Predictions of a model fitted to DFT (not simulated directly).

With ML-r2SCAN, we obtain for FNaO4SeZn in C2/c a vibrational Helmholtz free energy at 50 K of 64.0 meV/atom.
Calculations on CaYCuSeS2 in Cmcm with ML-r2SCAN yield a vibrational Helmholtz free energy at 50 K of 31.5 meV/atom.
Calculations on Ag6NbSe8Ta in P1 with ML-r2SCAN+rVV10 yield a vibrational Helmholtz free energy at 50 K of 22.3 meV/atom.
With ML-r2SCAN, we obtain for GeIr6 in P4/mmm a vibrational Helmholtz free energy at 50 K of 26.3 meV/atom.